Learned estimates of DFT results for materials that may not exist (not first-principles results).

Calculations on SmRh₂Al₂ (space group No. 139) with ML-r2SCAN yield an ε2 at 1.5 eV excluding the intraband (Drude) term of 22.0.

Calculations on HfTa₂Mn₃ (space group No. 123) with ML-r2SCAN yield an ε2 at 1.5 eV excluding the intraband (Drude) term of 17.7.

Calculations on Ca₄PdZn (space group No. 123) with ML-r2SCAN yield an ε2 at 1.5 eV excluding the intraband (Drude) term of 16.5.

With ML-r2SCAN, we obtain for Mn₂V₂Fe₆Cu₃Ir₃ (space group No. 65) an ε2 at 1.5 eV excluding the intraband (Drude) term of 36.6.